Estimates, from a fitted model

For each compound: ML-estimated bandgap [electron volts]; ML-estimated shear modulus [GPa]; ML-estimated bulk modulus [GPa]; ML-estimated highest phonon frequency [cm⁻¹]; ML-estimated Debye temperature [K]
Rb2PdP2S6 2.1 7.6 15 620 177
CsIn(TeO3)2 3.9 20 35 760 233
Rb2PdBr3Cl3 1.6 7.3 15 320 147
Na0.29Li0.71VO3 2.9 25 43 990 417
Al0.51Ga0.49N 4.6 120 210 760 751
orthorhombic Cu3O4 (Cmmm) 1.2 44 120 630 402
Sr2BiNbO6 2.9 51 110 760 356
CoNb2Cr2O23 1.8 12 21 1200 254
Li0.98Zn0.02Ge1.95Ga0.05N3 3.8 90 140 860 634
NbPO 1.0 100 220 600 516
K2InAgCl6 3.6 9 26 310 185
ZrSeO 2.3 52 120 540 365
Bi1.22In0.78Te3 0.27 16 35 150 151
BaPrTl0.2Sn1.8S6 1.7 27 50 360 261
Cr(GeS2)2 1.0 27 42 400 301
PtC2(HN)2 2.7 11 20 3900 218
Ag3NbS2.93Se1.07 2.2 13 26 410 180
Pr4Ti(SeO)4 0.42 37 79 550 273
Zn0.74Cd0.26O 2.6 36 130 560 362
Cd6S5Br2 2.3 16 42 310 190
Bi4BrF3O4 3.2 30 68 560 209
Y2Te3C12S14 2.4 7.7 16 1500 189
cubic Cs2AgAl(IO2)2 (Fm-3m) 3.3 11 25 820 159
In0.76Ga0.24P 1.6 38 72 350 329